Estimated by a model fitted to DFT

[ML-estimated HSE06] m-HfO2, nearest-neighbor pair of a vacancy on the oxygen site and substitutional potassium on the hafnium sublattice (remark: shallow levels aren't counted): +1/-1 thermodynamic level (from VBM) = 1.31 eV
[surrogate HSE06] 4H-SiC, Ga on C's site next to Lu on C's site: energy released by the reaction Ga_C(-1) + Lu_C(+1) → Ga_C–Lu_C(0) = 1.28 eV
[ML-HSE06] diamond cubic Si, Pd at a site normally held by Si adjacent to the Sb_Si substitutional defect (remark: shallow levels aren't counted): location of ε(+1/0) above the valence band edge = 0.52 eV
[ML-estimated HSE06] wurtzite GaN, Be_Ga-Mo_Ga complex (remark: shallow levels aren't counted): thermodynamic +1/0 level above the valence band = 1.99 eV